ML-r²SCAN gives melt-quenched amorphous Al9Si32Te56Se3 (remark: a learned potential made the glass) an ε_s of 10.6.
ML-r²SCAN predicts that melt-quenched amorphous (ZnO)0.663(Al2O3)0.227(SiO2)0.11 (remark: a learned potential made the glass) has an ε_s of 9.8.
ML-r²SCAN gives melt-quenched amorphous (SnO2)0.718(In2O3)0.147(Al2O3)0.135 (remark: a learned potential made the glass) an ε_s of 14.0.
ML-r²SCAN predicts that melt-quenched amorphous (BaO)0.52(SrO)0.48 (remark: a learned potential made the glass) has an ε_s of 16.2.
ML-r²SCAN predicts that melt-quenched amorphous As6Se73S21 (remark: a learned potential made the glass) has an ε_s of 7.39.
ML-r²SCAN gives melt-quenched amorphous (Ga2O3)0.51(P2O5)0.22(Al2O3)0.17(B2O3)0.1 (remark: a learned potential made the glass) an ε_s of 7.5.
ML-r²SCAN predicts that melt-quenched amorphous Ge3Se82S15 (remark: a learned potential made the glass) has an ε_s of 7.41.
ML-r²SCAN gives amorphous Sb80Si15Zn5 oxide (remark: a learned potential made the glass) an ε_s of 13.0.
ML-r²SCAN gives amorphous Zr65Ti13Zn12Ge10 oxide (remark: a learned potential made the glass) an ε_s of 21.5.
ML-r²SCAN gives melt-quenched amorphous (SiO2)0.54(TiO2)0.25(HfO2)0.12(ZnO)0.09 (remark: a learned potential made the glass) an ε_s of 8.5.
ML-r²SCAN gives amorphous Ge27Si27Se29Te17 (remark: a learned potential made the glass) an ε_s of 13.9.
ML-r²SCAN predicts that amorphous Si47Ba36Y17 oxide (remark: a learned potential made the glass) has an ε_s of 10.9.
ML-r²SCAN gives amorphous Sc70Fe30 oxide (remark: a learned potential made the glass) an ε_s of 19.4.
ML-r²SCAN gives melt-quenched amorphous (P2O5)0.282(HfO2)0.385(ZrO2)0.333 (remark: a learned potential made the glass) an ε_s of 10.5.
ML-r²SCAN gives melt-quenched amorphous Si0.66Al0.34O1.67N0.107 (remark: a learned potential made the glass) an ε_s of 5.16.
ML-r²SCAN predicts that melt-quenched amorphous (ZnO)0.411(GeO2)0.4(WO3)0.137(In2O3)0.053 (remark: a learned potential made the glass) has an ε_s of 11.0.
ML-r²SCAN gives melt-quenched amorphous Al33Si20Se47 (remark: a learned potential made the glass) an ε_s of 9.5.
ML-r²SCAN gives melt-quenched amorphous B0.52Al0.48O1.091N0.273 (remark: a learned potential made the glass) an ε_s of 6.45.
ML-r²SCAN predicts that melt-quenched amorphous (ZrO2)0.541(TiO2)0.354(Nb2O5)0.105 (remark: a learned potential made the glass) has an ε_s of 25.4.
ML-r²SCAN predicts that melt-quenched amorphous (Sc2O3)0.221(BaO)0.336(ZrO2)0.322(Al2O3)0.121 (remark: a learned potential made the glass) has an ε_s of 16.3.
ML-r²SCAN predicts that melt-quenched amorphous Zr0.51In0.49O1.108N0.431 (remark: a learned potential made the glass) has an ε_s of 23.6.
ML-r²SCAN predicts that amorphous Al57Ba37B6 oxide (remark: a learned potential made the glass) has an ε_s of 10.7.
ML-r²SCAN predicts that amorphous As28Ta12S44Te16 (remark: a learned potential made the glass) has an ε_s of 14.5.
ML-r²SCAN gives amorphous Ge35Ga16Se49 (remark: a learned potential made the glass) an ε_s of 18.7.